Compound  Symmetry  Case  Method  Remark  Result
orthorhombic Sb₂TeO₅  #63  (100) facet  ML-r2SCAN+D4  -  IP 5.59 eV
monoclinic KAgRe₂O₈  #12  -  ML-r2SCAN+rVV10  -  effective mass of holes 8.2 m₀
Hf₃Rh₅/cadmium sulfide (0001) interface  -  -  ML-r2SCAN  -  specific interfacial energy 0.45 J m⁻²
R-3m Sr3P2O8(01-12) on Pna21 CdP2(100), fit 2  -  -  ML-r2SCAN+rVV10 with HSE06 band edges  -  valence band lineup (Sr₃P₂O₈ measured from CdP₂) -2.98 eV
RaCr2O6  R-3c  -  ML-r2SCAN+rVV10  -  mean κ_lat at 300 K with no phonon–isotope scattering (r2SCAN phonon BTE) 1.80 W/m·K
triclinic Cs₃Ba₂Tl₃Cr₂C₃O₁₇  #2  -  ML-r2SCAN  -  enthalpy of formation -1.90 eV per atom
orthorhombic RbLaBeSe₃  #63  -  ML-r2SCAN+rVV10  -  effective mass of holes 1.14 m₀
InSb₂Se₄Cl (2L)  -  -  ML-r2SCAN+rVV10  this method failed a lab check  interfacial work of separation 0.332 J m⁻²
monoclinic K₂CeAcTe₄  #10  -  ML-r2SCAN+rVV10  -  estimated electronic band gap 1.07 eV
orthorhombic Nd₄N₂Te₃  #62  (011) facet, from the bulk band edges  ML-HSE06  4f levels left out  IP 4.74 eV
silicon boron oxynitride glass (B/(Si+B) = 0.09, N/(N+O) = 0.2)  -  -  ML-r2SCAN+rVV10  a learned potential made the glass  mass per unit volume 2.34 g/cc
triclinic Ba₃As₂O₆  #2  (001) facet, from the bulk band edges  ML-HSE06  -  IP 4.81 eV
ScGa2 on α-Ga2O3(0001)  -  -  ML-r2SCAN  -  specific interfacial energy -1.66 J m⁻²
tetragonal NbAl₄VZn  #139  -  ML-r2SCAN  -  bulk modulus 127 GPa
In2Pd2Pt2As3  I-4m2  (114) surface  ML-r2SCAN  -  surface energy σ 0.86 J m⁻²
In2Si2Ni14IrC  Cmmm  -  ML-r2SCAN  -  plasma frequency 2.50 eV
interface of GaAsP (P fraction 0.3125) with Al₀.₃₁₂₅Ga₀.₆₈₇₅As₀.₆₂₅P₀.₃₇₅, pseudomorphic on InP(001)  -  -  ML-HSE06 + spin-orbit coupling  this method failed a lab check  valence band lineup (GaAs₀.₆₈₇₅P₀.₃₁₂₅ measured from Al₀.₃₁₂₅Ga₀.₆₈₇₅As₀.₆₂₅P₀.₃₇₅) 0.19 eV
Tb6Mg26Sc5Ag2  Immm  (211) surface  ML-r2SCAN  -  vacuum work function 3.52 eV
Ta5B4MoW5C9  P63/mmc  (10-11) surface  ML-r2SCAN  -  surface energy σ 3.37 J m⁻²
hexagonal YGa₂(101̄1)/orthorhombic potassium peroxide (110) interface  -  -  ML-r2SCAN+rVV10  this method failed a lab check  separation work 1.11 J m⁻²
Ba3PtZrS6  Cc  -  ML-r2SCAN  without LO-TO splitting  top zone-centre optical mode 372 cm^-1
a-SiO₂/(Ga,V)O_x/a-HfO₂ (interlayer with Ga:V = 50:50 and 10.9×10¹⁴ cations cm⁻²)  -  -  ML-r2SCAN  a learned potential made the glass; this method failed a lab check; the HfO2 is largely crystalline  V_th shift -0.018 V
Pm-3m Ba3SnO(110) on Ia-3 In2O3(110)  -  -  ML-r2SCAN+rVV10  this method failed a lab check  separation work 1.76 J m⁻²
amorphous In78Hf9Zn8Sn5 oxide  -  -  ML-r2SCAN  a learned potential made the glass  static relative permittivity ε_r 16.6